Estimated by a model fitted to DFT

- monoclinic HfO₂, N interstitial migration, charge state -3: ML-HSE06 migration barrier 2.31 eV
- zinc-blende InP (F-43m), interstitial C next to interstitial F: estimated HSE06 pair binding energy (positive means attraction) for Fermi energy at the valence band edge 0.95 eV
- α-quartz SiO₂ (No. 154), O antisite on the Si site adjacent to interstitial Na: ML-HSE06 (remark: shallow levels aren't counted) (0/−1) acceptor level below the conduction band 3.81 eV
- wurtzite AlN, substitutional Na impurity at the Al site adjacent to a substitutional Sc impurity at the Al site: surrogate HSE06 (remark: shallow levels aren't counted) (+1/0) donor level above the valence band 0.39 eV
- zincblende AlAs, Br interstitial migration, charge state -1: surrogate HSE06 migration barrier 1.13 eV
- cubic CaF₂, substitutional Ge impurity at the Ca site adjacent to a substitutional La impurity at the Ca site: surrogate HSE06 pair binding energy (positive means attraction) for Ge_Ca′′ + La_Ca× + e⁻ → (Ge_Ca-La_Ca)′′′ 1.25 eV
- 3C-SiC, Zr interstitial migration, charge state 0: ML-estimated r2SCAN migration barrier 1.89 eV
- diamond-cubic C, vacancy-mediated I diffusion on the C sublattice, charge state -1: ML-estimated HSE06 migration barrier 10.32 eV
- rocksalt MgO, N interstitial migration, charge state 0: surrogate r2SCAN migration barrier 1.63 eV
- α-Al2O3 (R-3c), Fe on Al's site next to interstitial F: surrogate HSE06 (remark: shallow levels aren't counted) (0/−1) acceptor level above the valence band 2.13 eV
- SnO2 (P42/mnm), Nb migration by the interstitial mechanism, rutile, charge +3: ML-estimated HSE06 migration barrier 1.27 eV
- fluorite CeO₂, substitutional Ti impurity at the Ce site adjacent to interstitial Li: ML-predicted HSE06 (remark: shallow levels aren't counted) (+1/0) donor level above the valence band 3 eV
- hafnon (HfSiO₄), substitutional Be impurity at the Si site adjacent to a substitutional Nb impurity at the Hf site: ML-HSE06 pair binding energy (positive means attraction) for Be_Si′ + Nb_Hf• → (Be_Si-Nb_Hf)× 0.75 eV
- zinc-blende ZnS (F-43m), La on Zn's site next to W on Zn's site: estimated HSE06 pair binding energy (positive means attraction) for La_Zn• + W_Zn′′ → (La_Zn-W_Zn)′ 0.94 eV
- rhombohedral YOF, W interstitial migration, charge state +6: ML-r2SCAN migration barrier 2.76 eV
- cubic Y2O3 (Ia-3), Ge on Y's site next to Mn on Y's site: ML-estimated HSE06 pair binding energy (positive means attraction) for neutral pair from neutral constituents 2.36 eV
- cubic Sc₂O₃, substitutional As impurity at the Sc site adjacent to the Sc vacancy: ML-predicted HSE06 (remark: shallow levels aren't counted) (−3/−5) transition level above the valence band 5.25 eV
- hexagonal La₂O₃, vacancy-mediated P diffusion on the O sublattice, charge state -1: estimated r2SCAN migration barrier 2.69 eV
- cubic GaAs, substitutional Sr impurity at the Ga site adjacent to a substitutional Zr impurity at the Ga site: ML-HSE06 pair binding energy (positive means attraction) for Fermi energy at the conduction band edge 0.32 eV
- monoclinic ZrO₂, substitutional Mg impurity at the Zr site adjacent to the Zr vacancy: ML-HSE06 pair binding energy (positive means attraction) for Mg_Zr× + V_Zr× → (Mg_Zr-V_Zr)× 1.14 eV
- monoclinic InGaZnO₄ (No. 10), substitutional Al impurity at the In site adjacent to a substitutional Ca impurity at the Ga site, compositionally ordered alloy: surrogate HSE06 pair binding energy (positive means attraction) for neutral pair from neutral constituents 0.37 eV
- zinc-blende GaSb (F-43m), interstitial Fe next to interstitial K: estimated HSE06 pair binding energy (positive means attraction) for Feᵢ× + Kᵢ• → (Feᵢ-Kᵢ)• 0.15 eV
- wurtzite GaN, substitutional Hf impurity at the Ga site adjacent to a substitutional Hf impurity at the Ga site: ML-HSE06 pair binding energy (positive means attraction) for Fermi energy at mid-gap -0.37 eV
- rhombohedral LaAlO₃, Sb interstitial migration, charge state +1: estimated HSE06 migration barrier 1.12 eV